Surrogate-model predictions

compound & symmetry & case & method & remark & result \\
\hline
zinc-blende CdTe & F-43m & nearest-neighbour pair of the Nb_Cd substitutional defect and F occupying one Te site & estimated HSE06 & shallow levels aren't counted & thermodynamic +1/0 level above the valence band 1.2 eV \\
C & Fd-3m & Ga_C substitution beside an Al_C substitution & ML-predicted HSE06 & - & binding energy (positive if they attract) (Al_C(+1) + Ga_C(0) → Al_C–Ga_C(+1)) 3.54 eV \\